Machine-learning estimates:

At the ML-r2SCAN+rVV10 level, C7H11RbO9S [P-1] shows an electron band mass of 8.6 mₑ.

At the ML-r2SCAN+rVV10 level, C9H15ScO8 [P-1] shows an electron band mass of 10.9 mₑ.

At the ML-r2SCAN+U level, Sr2LaWO6 [P21/c] shows an electron band mass of 1.21 mₑ.

According to ML-r²SCAN, trirutile WTaLiO₆ has an electron band mass of 1.62 mₑ.

According to ML-r²SCAN, AgHg(SO4)2 [C2/m] has an electron band mass of 4.3 mₑ.

At the ML-r2SCAN+rVV10 level, MgAl2Te4 [I-42m] shows an electron band mass of 0.33 mₑ.

At the ML-r2SCAN+rVV10 level, H₁₂Au₇C₈SN₃F₃ [P-1] shows an electron band mass of 0.56 mₑ.

At the ML-r2SCAN+rVV10 level, Ag₃Na₃K₄Fr₂O₆ [P6₃/mmc] shows an electron band mass of 0.66 mₑ.

At the ML-r2SCAN+rVV10 level, NaK₂Sb [F-43m] shows an electron band mass of 0.163 mₑ.

At the ML-r²SCAN level, CuMgP [F-43m] shows an electron band mass of 0.39 mₑ.

At the ML-r²SCAN level, Sr₃O₂I₂ [Pmm2] shows an electron band mass of 0.40 mₑ.

At the ML-r2SCAN+U level, Cs2NaCoO4 [P21/m] shows an electron band mass of 15.0 mₑ.

According to ML-r2SCAN+rVV10, YNaTeS [R3m] has an electron band mass of 0.54 mₑ.

According to ML-r2SCAN, without spin-orbit coupling, over all directions, Ag47InS24 [Amm2] has an electron band mass of 0.32 mₑ.

At the ML-r2SCAN+rVV10 level, InLaBa₂Te₄ [P2/m] shows an electron band mass of 0.48 mₑ.

According to ML-r²SCAN, CsNaPtF6 [P312] has an electron band mass of 16.8 mₑ.